ML-r²SCAN+rVV10 predicts that ML α-In2Se3 (tetrahedral In down) supported on TiN (100) has a work of separation without relaxation of 0.57 J/m².

ML-r²SCAN+rVV10 predicts that ML MoSi2N4 supported on Ag (100) has a work of separation without relaxation of 0.43 J/m².